Estimates for ideal, clean interfaces

formula & functional & remark & ideal work of separation (W$_{sep}$) [J m⁻²] \\
\hline
zirconium trialuminide (001) [I4/mmm] deposited on cadmium sulfide (100) [F$\bar{4}$3m] & ML-estimated r2SCAN+rVV10 & this method failed a lab check: work of separation & 1.44 \\